A fitted model's guesses for materials that may not exist (not calculations)

According to ML-r2SCAN, an Au3In contact on diamond(111) has an interface energy per unit area of 3.8 J m-2.
At the ML-r2SCAN level, a rhenium monosilicide contact on aluminum phosphide (110) shows an interface energy per unit area of 1.6 J m-2.
According to ML-r2SCAN, Zr on AlSb(001) has an interface energy per unit area of -0.4 J m-2.
At the ML-r2SCAN level, a gadolinium disilicide contact on AlGaN2(10-10) shows an interface energy per unit area of 0.5 J m-2.
According to ML-r2SCAN, an YCu2 contact on germanium(110) has an interface energy per unit area of -0.8 J m-2.
According to ML-r2SCAN, Ni3Ge on AlGaN2(000-1) has an interface energy per unit area of 2.1 J m-2.
According to ML-r2SCAN, a NbZn3 contact on 4H-SiC(000-1) has an interface energy per unit area of 1.7 J m-2.
According to ML-r2SCAN, ZrNi2Ga on ZnTe(110) has an interface energy per unit area of 0.4 J m-2.
According to ML-r2SCAN, LaSi2 on AlP(110) has an interface energy per unit area of 0.3 J m-2.
At the ML-r2SCAN level, a TiGa3 contact on silicon(001), with Be segregated at the interface shows an interface energy per unit area of 1.1 J m-2.
According to ML-r2SCAN, AuCu3 on Ga2AsP(110) has an interface energy per unit area of 1.0 J m-2.
According to ML-r2SCAN, a hafnium monosilicide contact on H-terminated diamond(111) has an interface energy per unit area of 1.1 J m-2.
According to ML-r2SCAN, a titanium silicon carbide contact on indium arsenide (001) has an interface energy per unit area of -0.8 J m-2.
According to ML-r2SCAN, a Ni3Sb contact on diamond(111) has an interface energy per unit area of 3.3 J m-2.
At the ML-r2SCAN level, a Ti3Sb contact on aluminum antimonide (110) shows an interface energy per unit area of 0.6 J m-2.
According to ML-r2SCAN, a titanium monosulfide contact on InGaP2(001) has an interface energy per unit area of 0.6 J m-2.
At the ML-r2SCAN level, a Ti3Sb contact on InGaAs2(001) shows an interface energy per unit area of -0.2 J m-2.
According to ML-r2SCAN, a CaAu5 contact on 3C-SiC(001) has an interface energy per unit area of 1.0 J m-2.
At the ML-r2SCAN level, a tungsten monoboride contact on InAlP2(001) shows an interface energy per unit area of 1.8 J m-2.
According to ML-r2SCAN, α-FeSi2 on β-Ga2O3(100) has an interface energy per unit area of -0.3 J m-2.
According to ML-r2SCAN, an Au5Sn contact on zinc oxide (10-10) has an interface energy per unit area of 0.5 J m-2.
According to ML-r2SCAN, an Au5Sn contact on gallium antimonide (110) has an interface energy per unit area of 0.2 J m-2.
According to ML-r2SCAN, a Ni3Sb contact on c-BN(001) has an interface energy per unit area of 4.4 J m-2.
According to ML-r2SCAN, Fe3Si on CdS(10-10) has an interface energy per unit area of 1.9 J m-2.
At the ML-r2SCAN level, TaB on AlP(001) shows an interface energy per unit area of 2.0 J m-2.
At the ML-r2SCAN level, a NbRh contact on aluminum nitride (000-1) shows an interface energy per unit area of 2.0 J m-2.
At the ML-r2SCAN level, an Y3Si5 contact on gallium nitride (000-1) shows an interface energy per unit area of 0.3 J m-2.
According to ML-r2SCAN, an Y3Au2 contact on gallium phosphide (001) has an interface energy per unit area of -1.3 J m-2.
At the ML-r2SCAN level, Y3Si5 on InAlAs2(110) shows an interface energy per unit area of 0.0 J m-2.
At the ML-r2SCAN level, a scandium diboride contact on boron phosphide (001) shows an interface energy per unit area of 1.8 J m-2.
At the ML-r2SCAN level, a Hf2Ni contact on indium arsenide (110) shows an interface energy per unit area of -0.1 J m-2.
According to ML-r2SCAN, a titanium hydride contact on gallium antimonide (001) has an interface energy per unit area of 1.1 J m-2.